Surrogate-model predictions

## monoclinic HfO2, C_{O}–Na_{i} complex
surrogate HSE06 results
binding energy E_b (C_{O}⁺⁶ + Na_{i}⁺¹ -> (C_{O}–Na_{i})⁺⁷, energy released on pairing): -1 eV